formula	space group	system	method	remark	result
amorphous Hf0.84Nb0.1Si0.06O2.05	-	-	ML-r²SCAN+rVV10	a learned potential made the glass	density 8.54 g/cm³
ThRu5As2	Pmc21	neutral Th vacancy, Th-rich	ML-r²SCAN	-	energy of formation 4.67 eV
amorphous Fe89Nb11 oxide	-	-	ML-r²SCAN with HSE06's shift	a learned potential made the glass; this method failed a lab check	estimated optical band gap (Tauc) 3.87 eV
monoclinic Mo2Ru3Y3	Pm, no. 6	-	ML-r²SCAN	-	bulk modulus 134 GPa
amorphous Si25Ge16Te39Se20	-	-	ML-r²SCAN+rVV10	a learned potential made the glass	modulus of elasticity 19.6 GPa
Al0.8125Ga0.1875As0.75Sb0.25/In0.25Ga0.75P0.125Sb0.875 heterojunction, coherently strained to (001)-oriented InP	-	-	ML-HSE06 with spin–orbit coupling	this method failed a lab check	valence band offset (Al0.8125Ga0.1875As0.75Sb0.25 relative to In0.25Ga0.75P0.125Sb0.875) -0.91 eV
Mg impurity in Ru at T = 850 K	-	-	ML-r²SCAN	-	free energy of grain boundary segregation -0.56 eV
cubic Ca2MgMoO6 (2 1 0)	Fm-3m, no. 225	from the bulk band edges	ML-HSE	-	ionization energy 6.58 eV
Nb5ZnB2	I4/mcm	(100) surface	ML-r²SCAN	-	work function φ 3.94 eV
hexagonal Be5(PO4)3F	P6_3/m, no. 176	-	ML-r²SCAN	-	hole effective mass 5.9 m_0
cubic ScCuAuZn	F-43m, no. 216	-	ML-r²SCAN	-	formation energy from the elements -0.44 eV/atom
amorphous Ti0.42La0.34Al0.24O1.71	-	-	ML-r²SCAN+rVV10	a learned potential made the glass	ΔE_form -3.51 eV/atom